# Values estimated by a neural network for materials that may not exist (not simulated directly)

Formula	Symmetry	System	Functional	Remark	Result
Pd3Pt2Ag3	Immm	(112) surface	ML-DFT (r2SCAN)	-	work function 4.99 eV
CuCaAsO5H	Pnma	-	ML-DFT (r2SCAN)	-	hole mass 6.7 m_e
ThCu2BaS4(1 3 1)	C2/m	-	ML-r2SCAN+D4	-	ionization potential 4.54 eV
orthorhombic CaPtO3(001) contacted by orthorhombic BiTi8O7(010)	-	-	ML-r2SCAN+rVV10 with HSE06 band edges	this method failed a lab check	electron barrier 1.50 eV
Pt3Bi2Ge3P6	I-43m	P vacancy	ML-r2SCAN with HSE06 band edges	further charges may be stable	transition level above valence band (0/-1) 0.05 eV
c-BN(001) with a Be5Au overlayer	-	-	ML-r2SCAN with HSE06 band edges	this method failed a lab check	electron barrier 2.73 eV
1L WSe2/amorphous AlTaO4 interface	-	-	ML-r2SCAN with hybrid band edges	a learned potential made the glass; this method failed a lab check	electron barrier 0.73 eV
RhNi2Se2	P-1	-	ML-DFT (r2SCAN)	-	estimated band gap 0.00 eV
Rb2Hf3Mn10Ge6C	I4/mmm	-	ML-DFT (r2SCAN)	-	estimated band gap 0.00 eV
amorphous As47Na45Se8	-	-	ML-r2SCAN+rVV10	a learned potential made the glass	formation energy -0.46 eV/atom
tetragonal Ba3SiO5(112) on top of cubic KMgH3(100), coincidence cell 3	-	-	ML-r2SCAN+rVV10 with HSE06 band edges	-	valence offset (film less substrate) 0.06 eV
Ga5Sr(30-31)	P6/mmm	-	ML-DFT (r2SCAN)	-	work function 3.71 eV
IrPtMg(1 1 0)	Imma	-	ML-r2SCAN+rVV10	-	work function 4.48 eV
KGaSiO4	P31c	-	ML-DFT (r2SCAN)	-	electronic permittivity 2.49
Cu5Ga6O14	Pmma	-	ML-hybrid DFT (HSE06)	-	estimated band gap 3.07 eV
Au(111)/1L ZrS2 junction	-	-	ML-r2SCAN+rVV10	-	unrelaxed work of separation 0.62 J/m²